Ni2Ge4IrAu [Fmm2], neutral Ni vacancy, Ni-rich
functional: ML-r2SCAN+rVV10
defect formation energy: 1.10 eV

Cu3MoO6 [Pa-3], neutral Mo monovacancy, Mo-rich
functional: ML-r2SCAN
defect formation energy: 11.54 eV

In2N6W3 [P63/mcm], neutral N monovacancy, N-rich
functional: ML-r2SCAN
defect formation energy: 2.27 eV

CGa3N3Si [Pm], neutral N monovacancy, N-rich
functional: ML-r2SCAN
defect formation energy: 4.38 eV

AlAu6Hf2Tm2Zr10 [P-1], neutral Hf monovacancy, Hf-rich
functional: ML-r2SCAN
defect formation energy: 2.53 eV

I12Np7Ru [R-3], neutral Np monovacancy, Np-rich
functional: ML-r2SCAN+rVV10
defect formation energy: 1.09 eV

CoGaTi3 [Pm-3m], neutral Ga monovacancy, Ga-rich
functional: ML-r2SCAN
defect formation energy: 3.10 eV

Mo8N16Sc3 [P2/m], neutral Mo monovacancy, Mo-rich
functional: ML-r2SCAN
defect formation energy: 3.36 eV

MnFe4P2 [P42/mnm], neutral Fe vacancy, Fe-rich
functional: ML-r2SCAN
defect formation energy: 0.79 eV

ordered LaAgP2Se0.5S4.5 [Ibam], neutral Ag monovacancy, Ag-rich
functional: ML-r2SCAN+rVV10
defect formation energy: 0.86 eV

SrNi2Fe2O7 [I4/mmm], neutral Sr vacancy, Sr-rich
functional: ML-r2SCAN+U
defect formation energy: 8.55 eV

titania [P42/mnm], neutral O monovacancy, O-rich
functional: ML-r2SCAN
defect formation energy: 5.29 eV